Surrogate-model predictions

4H-carborundum (P63mc, no. 186), Se–N complex (Se_{C}–N_{i})
functional: ML-HSE06
remark: shallow levels aren't counted
(2+/1+) charge transition level below the CBM: 2.96 eV